Estimated by a model fitted to DFT

[ML-HSE06 hybrid DFT] wurtzite AlN (P6_3mc), Ni_Al-Ti_Al: complex binding energy (neutral pair from neutral constituents, positive means attraction) = 2.75 eV
[ML-HSE06 hybrid DFT] theta-Al2O3 (C2/m), La_Al-Ta_Al (remark: shallow levels aren't counted): donor level (+/0) above Ev = 4.93 eV
[ML-estimated HSE06 hybrid DFT] monoclinic ZrO2, Be_Zr-La_Zr (remark: shallow levels aren't counted): transition level (−/3−) above Ev = 2.02 eV
[surrogate HSE06 hybrid DFT] wurtzite ZnO (P6_3mc), Ta_Zn-O_i (remark: shallow levels aren't counted): triple donor level (3+/2+) above Ev = 1.65 eV
[ML-r2SCAN meta-GGA] diamond-cubic C, Va_C-mediated Zr_C diffusion, net charge 0: migration barrier = 8.14 eV
[surrogate r2SCAN meta-GGA] fcc Ir, Va_Ir-mediated Pt_Ir diffusion: migration barrier = 2.55 eV
[surrogate HSE06 hybrid DFT] orthorhombic Si2N2O (Cmc2_1), Li_i-Mn_i (remark: shallow levels aren't counted): double acceptor level (−/2−) above Ev = 6.48 eV
[ML-r2SCAN meta-GGA] zircon-type ZrSiO4, interstitial C (C_i) diffusion, net charge +4: migration barrier = 1.87 eV
[ML-predicted HSE06 hybrid DFT] monoclinic Ga2O3, Ti_Ga-F_i: complex binding energy (neutral pair from neutral constituents, positive means attraction) = 2.99 eV
[ML-estimated HSE06 hybrid DFT] 4H-SiC (P6_3mc), Cr_C-Sn_C: complex binding energy (Cr_C^{-} + Sn_C^{0} → (Cr_C–Sn_C)^{-}, positive means attraction) = 0.25 eV
[estimated r2SCAN meta-GGA] diamond-cubic Si, interstitial Br (Br_i) diffusion, singly negative: migration barrier = 1.17 eV
[ML-predicted HSE06 hybrid DFT] polar orthorhombic HfO2 (Pca2_1), Lu_Hf-Ni_i (remark: shallow levels aren't counted): donor level (+/0) above Ev = 2.55 eV
[ML-estimated HSE06 hybrid DFT] MgO (Fm-3m), Fe on Mg's site next to interstitial Mg: complex binding energy (neutral pair from neutral constituents, positive means attraction) = 1.93 eV
[ML-predicted HSE06 hybrid DFT] monoclinic HfZrO4 (hafnium zirconium oxide) (Pc), Re_Zr-H_i, ordered mixed crystal: complex binding energy (Fermi level at the host's own trapped hole's level, positive means attraction) = -0.18 eV
[estimated HSE06 hybrid DFT] α-quartz SiO2 (P3221), F on O's site next to S on O's site: complex binding energy (F_O^{-} + S_O^{0} → (F_O–S_O)^{-}, positive means attraction) = 0.72 eV
[estimated HSE06 hybrid DFT] hexagonal GaN, As_N-Cu_Ga: complex binding energy (neutral pair from neutral constituents, positive means attraction) = 1.66 eV
[ML-estimated HSE06 hybrid DFT] diamond-cubic Ge, interstitial Se (Se_i) diffusion, net charge 0: migration barrier = 1.34 eV
[ML-predicted HSE06 hybrid DFT] zinc-blende ZnS (F-43m), F on S's site next to P on S's site (remark: shallow levels aren't counted): double donor level (2+/+) below Ec = 3.13 eV
[ML-predicted HSE06 hybrid DFT] rutile TiO2 (P4_2/mnm), C_O-P_Ti (remark: shallow levels aren't counted): transition level (7+/5+) above Ev = 1.8 eV
[ML-HSE06 hybrid DFT] alpha-quartz GeO2, C_Ge-N_i (remark: shallow levels aren't counted): triple donor level (3+/2+) above Ev = 0.27 eV
[ML-HSE06 hybrid DFT] beta-Si3N4, Mg_Si-Re_Si (remark: shallow levels aren't counted): triple acceptor level (2−/3−) above Ev = 5.26 eV
[ML-HSE06 hybrid DFT] tetragonal HfSiO4 (I4_1/amd), Be_Si-Ti_Hf: complex binding energy (neutral pair from neutral constituents, positive means attraction) = 0.44 eV
[ML-r2SCAN meta-GGA] fcc Au, Va_Au-mediated Ga_Au diffusion: migration barrier = 0.62 eV
[ML-predicted HSE06 hybrid DFT] h-BN, La_B-Ti_B: complex binding energy (La_B^{0} + Ti_B^{+} → (La_B–Ti_B)^{+}, positive means attraction) = 0.96 eV